According to an ML model of a learned potential, Ge$_{13}$Se$_{9}$Si$_{7}$Te$_{71}$ glass has a volumetric mass density of 5.06 g/cc.